Surrogate-model predictions

* molybdenite (MoS2) (No. 194), Nb substituting for Mo paired with Re substituting for Mo: ML-estimated HSE06 binding energy of the complex (positive = bound) for (Nb_Mo–Re_Mo)^0 from Nb_Mo^- + Re_Mo^+ 0.35 eV
* low quartz (SiO2), C substituting for Si paired with Fe substituting for Si: ML-predicted HSE06 binding energy of the complex (positive = bound) for neutral defects 0.69 eV
* Si2N2O (Cmc21), Al on Si's site next to interstitial Na: surrogate HSE06 binding energy of the complex (positive = bound) for EF at the CBM -0.22 eV
* monoclinic HfO2, Sr substituting for Hf paired with Be in an interstitial position: ML-HSE06 binding energy of the complex (positive = bound) for (Sr_Hf–Be_i)^2- from Sr_Hf^2- + Be_i^0 0.36 eV